{"formula": "Pd₃Te₂", "sg": "C2/m, No. 12", "xc": "ML-r2SCAN+rVV10", "states at Fermi level [per eV per atom]": 0.49}
{"formula": "BiCsHgTe₃", "sg": "C2, No. 5", "xc": "ML-r2SCAN + SOC", "conduction spin splitting coefficient α [eV Å]": 0.640}
{"formula": "F₃IPdTl₂", "sg": "Amm2, No. 38", "xc": "ML-r2SCAN+rVV10", "electron mass (along c) [m_e]": 0.8}
{"formula": "trigonal SnS₂(0001)/cuprite Cu₂O(110) heterostructure", "xc": "ML-r2SCAN+rVV10 with HSE06 band edges", "conduction offset (film less substrate) [eV]": -0.9}